Source of all values: a machine-learned model estimating the named method's output, not calculations or measurements. Some random noise has been added.

Here the work of separation after relaxation for the Ag (111)/Ni2B (112) stack with 2.8 atoms of chlorine per square nanometre between the layers (remark: not checked against measurements) is given by ML-r²SCAN as about 0.9 J m-2.
Within ML-r2SCAN+rVV10, the relaxed adhesion energy (work per area to split the interface, minimized over which surface keeps the impurity) for a layer of NiAl (110) on a substrate of LaAlO3 (10-10) with chlorine at 11.4 atoms per nm² sandwiched between them (remark: this method failed a lab check: a work of adhesion's change between two substrates) comes to about 0.5 J m-2.
Property: relaxed work of separation (cost per unit area of detaching the film, with the impurity on the more favourable face); system: B-terminated NbB2 (0001) coated with Au (001), with a sheet density of 1.0e15 hydrogen atoms per cm² at the boundary (remark: this method has passed no lab check, and failed one on pairs that react); ML-r2SCAN+rVV10 value: about 0.9 J m-2.
Checked the ML-r2SCAN+rVV10 interfacial work of separation (both surfaces relaxed, impurity retained by the one that binds it more strongly) for Sc (0001)/TaN-terminated Ta2N (11-21) with 9.8 chlorine atoms per square nanometre between film and substrate (remark: this method has passed no lab check, and failed one on pairs that react) and got 0.79 J m-2.
For the In (101)/ZnO (10-10) junction incorporating an amount of boron equivalent to 0.83 ML (remark: this method failed a lab check: a work of adhesion's change between two substrates), we find the ML-r2SCAN+rVV10 relaxed work of adhesion to be 1.04 J m-2.
At the ML-r2SCAN+rVV10 level, the interfacial work of separation for TiN (001)/Ta3N5 (110) with 9.8e14 sulfur atoms per square centimetre between film and substrate (remark: this method failed its lab check) is about 0.9 J m-2.
Using ML-r²SCAN, we find that the work of separation (relaxed separated slabs minus the joined interface, per unit area, with the impurity on its preferred side) for the Pt (001)/ZrSiO4 (100) boundary decorated with 3.2 carbon atoms per square nanometre (remark: not checked against measurements) is 0.43 J m-2.
With exchange and correlation described by ML-r2SCAN+rVV10, the relaxed separation energy per unit area for Sn (100) on rock salt-type TaN (110) with 8.6 atoms/nm² of chlorine where the two meet (remark: this method has passed no lab check, and failed one on pairs that react) is 0.7 J m-2.
The relaxed work of separation (impurity left on the energetically preferred surface) for Au (111) bonded to LiTaO3 (10-10) with 1.1e15 sulfur atoms per square centimetre in between (remark: not checked against measurements), according to ML-r²SCAN, is 0.02 J m-2.
Using ML-r²SCAN, we find that the impurity-modified work of separation for the Pt (001)/LiCl (001) boundary decorated with carbon at 0.38 monolayer coverage (remark: not checked against measurements) is 0.08 J m-2.
